| Crystal | Theory | Remark | Result |
|---|---|---|---|
| Ge/In0.25Al0.3125Ga0.4375As0.375P0.625 on a (001) In0.3125Al0.6875P substrate | ML-HSE06 + SOC | this method failed a lab check | ΔEv (Ge relative to In0.25Al0.3125Ga0.4375As0.375P0.625) 1.0 eV |
| AlSb/In0.1875Al0.8125As0.125Sb0.875 on a (110) InAs substrate | ML-HSE06 + SOC | this method failed a lab check | ΔEv (AlSb relative to In0.1875Al0.8125As0.125Sb0.875) 0.0 eV |
| GaAsP (62.5% P)/Zn0.125Mg0.875S0.875Se0.125 on a (001) AlAs0.6875P0.3125 substrate | ML-HSE06 + SOC | this method failed a lab check | ΔEv (GaAs0.375P0.625 relative to Zn0.125Mg0.875S0.875Se0.125) 2.0 eV |
| Si0.25Ge0.75/Si0.8125Ge0.1875 on Si0.125Ge0.875(110) | ML-HSE06 + SOC | this method failed a lab check | ΔEv (Si0.25Ge0.75 relative to Si0.8125Ge0.1875) 0.3 eV |
| Al0.625Ga0.375As0.5Sb0.5/In0.8125Al0.125Ga0.0625As on a (001) InP substrate | ML-HSE06 + SOC | this method failed a lab check | ΔEv (Al0.625Ga0.375As0.5Sb0.5 relative to In0.8125Al0.125Ga0.0625As) 0.1 eV |
| InGaP (18.75% In)/Al0.0625Ga0.9375As0.9375P0.0625 on a (001) In0.25Ga0.75As substrate | ML-HSE06 + SOC | this method failed a lab check | ΔEv (In0.1875Ga0.8125P relative to Al0.0625Ga0.9375As0.9375P0.0625) -0.3 eV |
| InAsSb (25% Sb)/InAlP (81.25% In) on a (001) AlSb substrate | ML-HSE06 + SOC | this method failed a lab check | ΔEv (InAs0.75Sb0.25 relative to In0.8125Al0.1875P) 0.4 eV |
| InGaN (12.5% In)/AlGaN (81.25% Al) on a (10−10) GaN substrate | ML-HSE06 + SOC | this method failed a lab check | ΔEv (In0.125Ga0.875N relative to Al0.8125Ga0.1875N) 0.6 eV |
| In0.625Al0.25Ga0.125As/AlAsSb (62.5% Sb) on a (001) InP substrate | ML-HSE06 + SOC | this method failed a lab check | ΔEv (In0.625Al0.25Ga0.125As relative to AlAs0.375Sb0.625) -0.2 eV |
| AlSb/InAsP (56.25% P) on a (001) InP substrate | ML-HSE06 + SOC | this method failed a lab check | ΔEv (AlSb relative to InAs0.4375P0.5625) 0.6 eV |
| InGaAs (6.25% In)/In0.375Ga0.625P0.375Sb0.625 on a (001) InP substrate | ML-HSE06 + SOC | this method failed a lab check | ΔEv (In0.0625Ga0.9375As relative to In0.375Ga0.625P0.375Sb0.625) -0.4 eV |
| In0.125Al0.4375Ga0.4375As/Ge on a (001) InP substrate | ML-HSE06 + SOC | this method failed a lab check | ΔEv (In0.125Al0.4375Ga0.4375As relative to Ge) -0.8 eV |
| ZnCdSe (43.75% Zn)/MgS on a (001) Zn0.4375Cd0.5625Se substrate | ML-HSE06 + SOC | this method failed a lab check | ΔEv (Zn0.4375Cd0.5625Se relative to MgS) 1.4 eV |
| In0.625Al0.375As0.5625P0.4375/In0.6875Al0.3125P0.6875Sb0.3125 on a (001) InP substrate | ML-HSE06 + SOC | this method failed a lab check | ΔEv (In0.625Al0.375As0.5625P0.4375 relative to In0.6875Al0.3125P0.6875Sb0.3125) -0.4 eV |
| InAs/In0.125Al0.875Sb on InP(001) | ML-HSE06 + SOC | this method failed a lab check | ΔEv (InAs relative to In0.125Al0.875Sb) -0.4 eV |
| InAlAs (68.75% In)/InGaAs (12.5% In) on a (001) AlAs substrate | ML-HSE06 + SOC | this method failed a lab check | ΔEv (In0.6875Al0.3125As relative to In0.125Ga0.875As) 0.0 eV |
| HgMgS (68.75% Hg)/InAlP (75% In) on a (001) CdSe substrate | ML-HSE06 + SOC | this method failed a lab check | ΔEv (Hg0.6875Mg0.3125S relative to In0.75Al0.25P) -0.4 eV |
| InAlP (25% In)/AlAs0.0625P0.75Sb0.1875 on a (110) GaAs substrate | ML-HSE06 + SOC | this method failed a lab check | ΔEv (In0.25Al0.75P relative to AlAs0.0625P0.75Sb0.1875) -0.4 eV |
| InAsP (56.25% P)/InAlAs (12.5% In) on a (110) InP substrate | ML-HSE06 + SOC | this method failed a lab check | ΔEv (InAs0.4375P0.5625 relative to In0.125Al0.875As) 0.2 eV |
| Al0.75Ga0.25As0.1875P0.8125/GaP on AlAs0.25P0.75(001) | ML-HSE06 + SOC | this method failed a lab check | ΔEv (Al0.75Ga0.25As0.1875P0.8125 relative to GaP) -0.4 eV |
| AlAs0.9375P0.0625/In0.75Ga0.25P on GaAs(001) | ML-HSE06 + SOC | this method failed a lab check | ΔEv (AlAs0.9375P0.0625 relative to In0.75Ga0.25P) -0.2 eV |
| In0.5Al0.1875Ga0.3125As/MgSeTe (6.25% Te) on a (001) InAs0.75P0.25 substrate | ML-HSE06 + SOC | this method failed a lab check | ΔEv (In0.5Al0.1875Ga0.3125As relative to MgSe0.9375Te0.0625) 1.5 eV |
| AlAs/AlGaP (68.75% Al) on a (001) GaAs substrate | ML-HSE06 + SOC | this method failed a lab check | ΔEv (AlAs relative to Al0.6875Ga0.3125P) 0.1 eV |
| Ge/SiGe (3.125% Ge) on a (001) CdS0.6875Se0.3125 substrate | ML-HSE06 + SOC | this method failed a lab check | ΔEv (Ge relative to Si0.96875Ge0.03125) 0.5 eV |